Q: What does ML-r²SCAN and HSE06 give for Ba1 Ce1 S3 in Cc, monoclinic?
A: The C44 is 26 GPa.